# Values estimated by a neural network for known or invented materials

According to ML-r²SCAN, Ba1 Ca2 Ir1 O6 (space group R-3) (temp. 300 K) has an isotopically pure lattice thermal conductivity of 2.10 W/(m K).